To the reader: each result here is what a machine-learned model estimates the named functional would give, not a calculation or measurement. Some random noise has been added.

What does ML-hybrid DFT (HSE06) give for the binding energy for neutral pair from neutral constituents (isolated defects minus complex) of a defect pair of yttrium at the germanium position and a hydrogen interstitial in quartz-type GeO₂? 4.55 eV.
In ML-hybrid DFT (HSE06), the association energy (energy released on pairing) for neutral defects associated with Co on C's site next to interstitial Zr in C (Fd-3m) is about 6.8 eV.
If ML-hybrid DFT (HSE06) is used for the (Fe<sub>Sr</sub> + P<sub>Sr</sub>) complex in tetragonal O<sub>3</sub>SrTi (I4/mcm), the resulting binding energy (positive means attraction) for neutral pair from neutral constituents is about 0.6 eV.
As for interstitial C next to interstitial Zr in 3C-SiC (F-43m), the E$_b$ (neutral pair from neutral constituents, isolated defects minus complex) with ML-hybrid DFT (HSE06) comes out at 2.75 eV.
ML-hybrid DFT (HSE06) | one O atom adsorbed on the sheet with the P_Se substitutional defect as its nearest neighbour in WSe$_2$ monolayer (remark: all defects neutral) | defect-defect binding energy | 2.2 eV
Property: binding energy for neutral pair from neutral constituents (isolated defects minus complex); system: Zn incorporated on the Si sublattice paired with the N self-interstitial in sinoite (Si<sub>2</sub>N<sub>2</sub>O); ML-hybrid DFT (HSE06) value: about 2.1 eV.
The ML-hybrid DFT (HSE06) value of the pair binding energy (isolated defects minus complex) for neutral defects for a hydrogen interstitial defect next to a silicon atom occupying a selenium lattice site in cubic ZnSe is 3.0 eV.
Going by ML-hybrid DFT (HSE06), the E_bind (positive = bound) for neutral pair from neutral constituents for the Cu interstitial paired with an Al-for-B substitution in cubic boron monoarsenide should be about 0.5 eV.
For the complex formed by substitutional Y on the Sn site and substitutional S on the O site in cassiterite (O2Sn), ML-hybrid DFT (HSE06) gives the binding energy (positive if they attract) (between neutral defects) as 0.1 eV.
The pair binding energy (neutral pair from neutral constituents, > 0 is attractive) for a Si–Mo defect pair (Si_Y–Mo_Y) in cubic yttria (Ia-3), according to ML-hybrid DFT (HSE06), is -0.44 eV.
For a system consisting of the $\mathrm{C_{i}}$–$\mathrm{W_{Zn}}$ center in ZnTe (F$\bar{4}$3m), the ML-hybrid DFT (HSE06) pairing energy for neutral pair from neutral constituents (> 0 is attractive) is 4.1 eV.
Next is the F_i-Zr_i complex in hexagonal La2O3, where ML-hybrid DFT (HSE06) puts the binding energy (positive if they attract) (between neutral defects) at 4.3 eV.
Modelling the Cu_Si-Hf_i associate in zircon (O4SiZr) with ML-hybrid DFT (HSE06), one finds that the pairing energy (neutral pair from neutral constituents, energy released on pairing) is 9.89 eV.
The short answer is that the ML-hybrid DFT (HSE06) pairing energy for neutral defects (positive means attraction) for the F-Nb pair (F_As–Nb_i) in cubic BAs is 2.7 eV.
Next is Sr_{Zr}–V_{Zr} in hafnium zirconate (No. 7, ordered alloy structure), where ML-hybrid DFT (HSE06) puts the binding energy (neutral defects, positive = bound) at -0.51 eV.
